Estimated by a model fitted to DFT

When V_Si–C_i in tetragonal HfSiO4 (hafnium(IV) silicate) (I41/amd, no. 141) is calculated with ML-estimated DFT-HSE06, the binding energy Eb for V_Si³⁻ + C_i²⁺ → (V_Si–C_i)⁻ (energy released on pairing) is 6.98 eV.

When S_Ge–Cu_i in zinc-blende SiGe (compositionally ordered alloy) is calculated with ML-estimated DFT-HSE06 (remark: shallow levels aren't counted), the acceptor ionization energy (0/−) is 1.08 eV.

We ran ML-predicted DFT-HSE06 on Li_C–V_C in cubic C (carbon) (Fd-3m, no. 227) (remark: shallow levels aren't counted) and found that its (2−/3−) thermodynamic transition level above the valence band edge is 3.91 eV.

We ran estimated DFT-HSE06 on C_O–Ni_i in antiferrodistortive strontium titanium trioxide and found that its binding energy Eb for C_O⁻ + Ni_i⁺ → (C_O–Ni_i)⁰ (energy released on pairing) is 0.62 eV.

When H_i–H_i in cubic yttrium sesquioxide (Ia-3, no. 206) is calculated with ML-DFT-HSE06 (remark: shallow levels aren't counted), the (0/2−) thermodynamic transition level below the conduction band edge is 1.58 eV.

When Ta_Hf–Te_O in monoclinic hafnium(IV) oxide is calculated with ML-predicted DFT-HSE06, the binding energy Eb for Fermi level at the host's own trapped hole's level (energy released on pairing) is -1.75 eV.

We ran ML-estimated DFT-r2SCAN on interstitial titanium diffusion in 3C-carborundum (F-43m, no. 216) (q=0) and found that its migration barrier is 2.32 eV.

When Ag_Zn–C_Zn in sphalerite (zinc monosulfide) is calculated with estimated DFT-HSE06, the binding energy Eb for Ag_Zn⁻ + C_Zn²⁻ → (Ag_Zn–C_Zn)³⁻ (energy released on pairing) is -0.39 eV.

We ran ML-estimated DFT-HSE06 on In_Ga–W_Ga in monoclinic gallium sesquioxide and found that its binding energy Eb for EF at midgap (energy released on pairing) is -0.03 eV.

We ran surrogate DFT-HSE06 on Ag_Al–Be_Al in zinc-blende aluminium arsenide (remark: shallow levels aren't counted) and found that its (−/2−) thermodynamic transition level above the valence band edge is 0.84 eV.

We ran surrogate DFT-HSE06 on Ga_Sn–Si_Sn in alpha-tin(II) oxide (P4/nmm, no. 129) (remark: shallow levels aren't counted) and found that its acceptor ionization energy (0/−) is 0.28 eV.

When Be on Zr's site next to interstitial Cr in ZrSiO4 (I41/amd) is calculated with ML-DFT-HSE06 (remark: shallow levels aren't counted), the (3+/2+) thermodynamic transition level above the valence band edge is 0.04 eV.

When Cd_Ga–Sn_Ga in cubic gallium monoarsenide is calculated with ML-estimated DFT-HSE06, the binding energy Eb for neutral pair from neutral constituents (energy released on pairing) is 1.62 eV.

We ran ML-estimated DFT-HSE06 on Al_Sc–V_Sc in cubic scandium sesquioxide (Ia-3, no. 206) and found that its binding energy Eb for Al_Sc⁰ + V_Sc⁺ → (Al_Sc–V_Sc)⁺ (energy released on pairing) is 0.76 eV.

When Ta_Zr–Ni_i in monoclinic zirconium(IV) oxide (P21/c, no. 14) is calculated with ML-estimated DFT-HSE06 (remark: shallow levels aren't counted), the (+/0) thermodynamic transition level above the valence band edge is 4.45 eV.

We ran ML-estimated DFT-HSE06 on Ge_Ga–Se_N in wurtzite gallium mononitride and found that its binding energy Eb for neutral pair from neutral constituents (energy released on pairing) is -0.7 eV.

We ran ML-predicted DFT-HSE06 on Re_B–Si_B in h-boron nitride (P63/mmc, no. 194) (remark: shallow levels aren't counted) and found that its (+/0) thermodynamic transition level above the valence band edge is 2.97 eV.

We ran ML-estimated DFT-HSE06 on Ge_La–Se_O in hexagonal lanthanum sesquioxide (P-3m1, no. 164) (remark: shallow levels aren't counted) and found that its (5+/3+) thermodynamic transition level above the valence band edge is 1 eV.

We ran ML-DFT-HSE06 on Be on Si's site next to Y on Si's site in alpha-quartz SiO2 (P3221) and found that its binding energy Eb for neutral pair from neutral constituents (energy released on pairing) is 2.68 eV.

We ran ML-estimated DFT-HSE06 on C_Hf–La_Zr in monoclinic HfZrO4 (hafnium zirconate) (Pc, no. 7) (compositionally ordered alloy) and found that its binding energy Eb for C_Hf²⁺ + La_Zr⁰ → (C_Hf–La_Zr)²⁺ (energy released on pairing) is 1.4 eV.

We ran ML-estimated DFT-HSE06 on interstitial iron paired with interstitial vanadium in diamond cubic elemental silicon (Fd-3m, no. 227) and found that its binding energy Eb for Fe_i⁰ + vanadium_i⁰ → (Fe_i–vanadium_i)⁰ (energy released on pairing) is 0.74 eV.

We ran surrogate DFT-r2SCAN on interstitial arsenic diffusion in β-trisilicon tetranitride (P63/m, no. 176) (q=0) and found that its migration barrier is 0.26 eV.

When P_Ge–Te_Ge in diamond-cubic germanium is calculated with surrogate DFT-HSE06 (remark: shallow levels aren't counted), the (2+/+) thermodynamic transition level above the valence band edge is 0.15 eV.

We ran ML-DFT-HSE06 on Cd_Cu–Mn_i in cuprite red copper oxide (remark: shallow levels aren't counted) and found that its (2+/+) thermodynamic transition level above the valence band edge is 0.58 eV.

When C on N's site next to interstitial Ni in wurtzite AlN (P63mc) is calculated with ML-estimated DFT-HSE06 (remark: shallow levels aren't counted), the (2+/+) thermodynamic transition level above the valence band edge is 0.47 eV.

We ran ML-estimated DFT-HSE06 on interstitial tungsten diffusion in corundum aluminum(III) oxide (R-3c, no. 167) (q=+3) and found that its migration barrier is 3.37 eV.

When B on Zn's site next to S on O's site in wurtzite ZnO (P63mc) is calculated with estimated DFT-HSE06, the binding energy Eb for EF at midgap (energy released on pairing) is 0.39 eV.

We ran ML-DFT-HSE06 on interstitial Cr next to interstitial N in wurtzite BeO (P63mc) and found that its binding energy Eb for Cr_i⁰ + N_i³⁻ → (Cr_i–N_i)³⁻ (energy released on pairing) is 1.36 eV.

We ran surrogate DFT-HSE06 on Hf on Zn's site next to W on In's site in InGaZnO4 (P2/m) (an ordered alloy) and found that its binding energy Eb for neutral pair from neutral constituents (energy released on pairing) is -0.29 eV.

We ran ML-predicted DFT-HSE06 on P_Ca–Si_Ca in cubic CaF2 (calcium difluoride) (Fm-3m, no. 225) and found that its binding energy Eb for P_Ca⁻ + Si_Ca²⁺ → (P_Ca–Si_Ca)⁺ (energy released on pairing) is 2.21 eV.

When Cl_Te–Sn_Cd in zinc-blende cadmium(II) telluride is calculated with surrogate DFT-HSE06, the binding energy Eb for Cl_Te⁺ + Sn_Cd⁰ → (Cl_Te–Sn_Cd)⁺ (energy released on pairing) is 0.67 eV.

We ran estimated DFT-HSE06 on Al_Sn–Y_Sn in tetragonal rutile tin(IV) oxide and found that its binding energy Eb for Al_Sn⁰ + Y_Sn⁰ → (Al_Sn–Y_Sn)⁰ (energy released on pairing) is 0.95 eV.